Machine-learning estimates, not calculations

estimated r²SCAN+rVV10 run on hexagonal ZrB2(0001) grown on cubic Al(110) finished: work per unit area to separate the interface into two free surfaces = 3.7 J/m²
estimated r²SCAN+rVV10 run on rhombohedral InSe(0001) grown on tetragonal SrMoO4(101) finished: work per unit area to separate the interface into two free surfaces = 0.3 J/m²
estimated r²SCAN+rVV10 run on cubic V3Si(100) grown on trigonal Ho2O2Se(0001) (remark: this method failed a lab check: work of separation) finished: work per unit area to separate the interface into two free surfaces = 2 J/m²
estimated r²SCAN+rVV10 run on hexagonal Ti3Se4(11-20) grown on cubic MgCu2(100) finished: work per unit area to separate the interface into two free surfaces = 1 J/m²
estimated r²SCAN+rVV10 run on orthorhombic BaPd(010) grown on cubic PrMg2(110) finished: work per unit area to separate the interface into two free surfaces = 1.1 J/m²
estimated r²SCAN+rVV10 run on Pnma Nb2C(201) on P63/mmc Tl(0001) finished: work per unit area to separate the interface into two free surfaces = 2.1 J/m²
estimated r²SCAN+rVV10 run on rock salt-type BaO(110)/CuZn(110) interface (remark: this method failed a lab check: a work of adhesion's change between two substrates) finished: reversible work per unit area to separate the interface into two free surfaces = 1.4 J/m²
estimated r²SCAN+rVV10 run on cubic Li(110) grown on tetragonal TiGa3(112) finished: work per unit area to separate the interface into two free surfaces = 1.7 J/m²
estimated r²SCAN+rVV10 run on cubic K3AuO(110) grown on cubic Dy2O3(110) finished: work per unit area to separate the interface into two free surfaces = 1 J/m²
estimated r²SCAN+rVV10 run on rhombohedral Ni3S2(10-11) grown on cubic TiRu(100) finished: work per unit area to separate the interface into two free surfaces = 3.7 J/m²
estimated r²SCAN+rVV10 run on P63/mmc Ti2GaC(0001) on P63/mmc AlTi4N3(0001) finished: work per unit area to separate the interface into two free surfaces = 5.1 J/m²
estimated r²SCAN+rVV10 run on hexagonal Tc(10-11) grown on tetragonal SnO2(101) (remark: this method failed a lab check: work of separation) finished: work per unit area to separate the interface into two free surfaces = 3.1 J/m²
estimated r²SCAN+rVV10 run on orthorhombic Ir2Si(001) grown on tetragonal MnIr(112) finished: work per unit area to separate the interface into two free surfaces = 5.3 J/m²
estimated r²SCAN+rVV10 run on trigonal TiTe2(0001) grown on rhombohedral Sb2Te2Se(0001) (remark: this method failed a lab check: work of separation) finished: work per unit area to separate the interface into two free surfaces = 0.2 J/m²
estimated r²SCAN+rVV10 run on wolframite-type ZnWO4(010)/Hf(0001) interface (remark: this method failed a lab check: a work of adhesion's change between two substrates) finished: reversible work per unit area to separate the interface into two free surfaces = 2.8 J/m²
estimated r²SCAN+rVV10 run on rhombohedral Bi(0001) grown on orthorhombic ZnSb(010) (remark: this method failed a lab check: work of separation) finished: work per unit area to separate the interface into two free surfaces = 0.4 J/m²
estimated r²SCAN+rVV10 run on cubic Al(100) grown on cubic NdSb(100) finished: work per unit area to separate the interface into two free surfaces = 1.2 J/m²
estimated r²SCAN+rVV10 run on P63/mmc Zr3Al3C5(0001) on P6/mmm LaGa2(0001) finished: work per unit area to separate the interface into two free surfaces = 2.4 J/m²
estimated r²SCAN+rVV10 run on cubic LaH2(110) grown on cubic TiIr3(110) finished: work per unit area to separate the interface into two free surfaces = 3.7 J/m²
estimated r²SCAN+rVV10 run on Cmc21 WP2(021) on I4/m CsAgO(110) (remark: this method failed a lab check: work of separation) finished: work per unit area to separate the interface into two free surfaces = 0.7 J/m²
estimated r²SCAN+rVV10 run on tetragonal NbGa3(001) grown on orthorhombic CaMnO3(010) (remark: this method failed a lab check: work of separation) finished: work per unit area to separate the interface into two free surfaces = 2.7 J/m²
estimated r²SCAN+rVV10 run on Ag(001) on TaN-ended TaN(11−21) (ε-TaN structure) (remark: this method has passed no lab check, and failed one on pairs that react) finished: reversible work per unit area to separate the interface into two free surfaces = 2 J/m²
estimated r²SCAN+rVV10 run on CuZn(110) on Si-ended V3Si(111) (A15 structure) (remark: this method has passed no lab check, and failed one on pairs that react) finished: reversible work per unit area to separate the interface into two free surfaces = 3.2 J/m²
estimated r²SCAN+rVV10 run on Pnma MoGe2(001) on P4/mbm Nb3B2(100) finished: work per unit area to separate the interface into two free surfaces = 6.3 J/m²
estimated r²SCAN+rVV10 run on F-43m CdTe(110) on C2/c SrAl4O7(001) finished: work per unit area to separate the interface into two free surfaces = 0.9 J/m²
estimated r²SCAN+rVV10 run on cubic Fe4N(110) grown on orthorhombic NaMgF3(010) (remark: this method failed a lab check: work of separation) finished: work per unit area to separate the interface into two free surfaces = 0.9 J/m²
estimated r²SCAN+rVV10 run on hexagonal SrAg5(0001) grown on tetragonal CuAl2(211) finished: work per unit area to separate the interface into two free surfaces = 2.1 J/m²
estimated r²SCAN+rVV10 run on P4/mmm SrNb4O6(001) on C2/m Ga2O3(100) (remark: this method failed a lab check: work of separation) finished: work per unit area to separate the interface into two free surfaces = 1.5 J/m²
estimated r²SCAN+rVV10 run on hexagonal Zr5Si3(0001) grown on trigonal SrMg2Sb2(0001) (remark: this method failed a lab check: work of separation) finished: work per unit area to separate the interface into two free surfaces = 2.4 J/m²
estimated r²SCAN+rVV10 run on P63/mmc Hf(0001) on P4/mmm Sr2Nb5O9(001) finished: work per unit area to separate the interface into two free surfaces = 2.5 J/m²
estimated r²SCAN+rVV10 run on Pm-3m HoTl(111) on Pm-3m PrCd(111) finished: work per unit area to separate the interface into two free surfaces = 2.4 J/m²
estimated r²SCAN+rVV10 run on P63/mcm Y5Si3(0001) on P63/mmc CaIn2P2(0001) (remark: this method failed a lab check: work of separation) finished: work per unit area to separate the interface into two free surfaces = 2.3 J/m²